Estimated by a model fitted to DFT

α-Al2O3, Ge in interstitial configuration carrying total charge +2 | ML-r2SCAN | hopping barrier for long-range diffusion 2.39 eV
β-Ga2O3, substitutional K on the Ga site paired with the Al-on-Ga substitution at nearest-neighbour distance | ML-estimated HSE06 | complex binding energy, Al_Ga(0) + K_Ga(0) → Al_Ga–K_Ga(0) 0.24 eV
zinc-blende SiGe (F-43m), C substituting for Ge directly beside Co at a site normally held by Ge, an ordered alloy | estimated HSE06 (remark: shallow levels aren't counted) | position of the +1/0 level above the VBM 0.07 eV
bulk hexagonal BN, O_N-Li_i pair | surrogate HSE06 (remark: shallow levels aren't counted) | thermodynamic charge transition level (0/-1) from the valence band 5.52 eV
4H-SiC, Co_i(0) | ML-HSE06 | energy barrier for diffusion (excluding formation) 1.43 eV
Si (Fd-3m), Ti migration by the vacancy mechanism, diamond-cubic, on Si's site, paired with a vacancy of Si, charge +2 | surrogate r2SCAN | migration enthalpy 1.79 eV
cubic Y2O3 (Ia-3), single Ga atom replacing Y as a nearest neighbour of interstitial H | surrogate HSE06 (remark: shallow levels aren't counted) | +1/-1 charge-state transition energy above the VBM 3.58 eV
α-quartz SiO2, F on O's site next to Sr on Si's site | ML-predicted HSE06 | association energy for F_O(+1) + Sr_Si(0) → F_O–Sr_Si(+1) 2.49 eV
Hf0.5Zr0.5O2 in hafnia's polar orthorhombic form, with Hf and Zr in alternate (001) planes, Mg_Hf-Si_Zr pair | ML-HSE06 | binding energy of the neutral pair 1.3 eV
wurtzite GaN (P63mc), nearest-neighbour pair of Li on the Ga sublattice and an interstitial K atom | ML-estimated HSE06 (remark: shallow levels aren't counted) | transition level above valence band (0/-1) 0.67 eV
ZnTe, As interstitial in the 0 charge state, zinc-blende | estimated r2SCAN | activation energy for migration 0.44 eV
HfO2 (P21/c), interstitial As diffusion, monoclinic, charge +5 | ML-r2SCAN | kinetic barrier to long-range diffusion 2.74 eV
Ge (Fd-3m), vacancy-assisted Ni on Ge sites (with V_Ge) in charge state 0, diamond-cubic | ML-HSE06 | migration enthalpy 0.97 eV
sinoite (Si2N2O), W on Si's site next to a vacancy of N | ML-estimated HSE06 | fixed-charge binding energy for W_Si(-1) + v_N(-1) → W_Si–v_N(-2) 1.99 eV
wurtzite AlN (P63mc), In at a site normally held by Al paired with Na at a site normally held by Al at nearest-neighbour distance | ML-estimated HSE06 | binding energy (positive if they attract) (Fermi level at the valence band's top) 0.01 eV
ZrO2 (P42/nmc), +3 state of interstitially diffusing As, tetragonal | estimated HSE06 | activation energy for migration 2.05 eV
zinc-blende InP (F-43m), Mg_In substitutional defect as a nearest neighbour of Ti on the In sublattice | surrogate HSE06 | binding energy (Fermi level at mid-gap) 0.31 eV
bulk 2H-MoS2, Ge atom occupying a Mo site next to substitutional P on the S sublattice | surrogate HSE06 (remark: shallow levels aren't counted) | E(-2/-3) − E_VBM 1.42 eV
rock-salt MgO, vacancy-assisted Te on O sites (with V_O) [+2] | estimated r2SCAN | migration barrier 3.13 eV
rutile GeO2, Pd on interstitial sites in charge state +3 | estimated HSE06 | long-range migration barrier 1.16 eV
ceria (CeO2) (Fm-3m), nearest-neighbor pair of F on the O site and a Cd atom occupying a Ce site | estimated HSE06 | energy gain upon Cd_Ce(0) + F_O(+1) → Cd_Ce–F_O(+1) 0.42 eV
wurtzite BeO (P63mc), Y on the Be sublattice in the first coordination shell of Na at an interstitial site | estimated HSE06 (remark: shallow levels aren't counted) | location of ε(+2/0) above the valence band edge 6.81 eV
InGaZnO4 (P2/m), F on the O site next to La replacing a Ga atom, an ordered alloy | ML-HSE06 | binding energy in the neutral charge state 0.35 eV
C (Fd-3m), nearest-neighbor pair of a C_i interstitial and Ca substituting for C | surrogate HSE06 | binding energy for Ca_C(+1) + C_i(0) → Ca_C–C_i(+1) 5.37 eV